Approximate values from a learned model for known or invented materials:

## Pd2PtAu3 (Cmmm)
ML-DFT (r2SCAN) results
reflectance (550 nm): 60.0 %

## Pu2(O2)F6 (C2)
ML-r2SCAN+rVV10 results
magnetisation: 0.557 T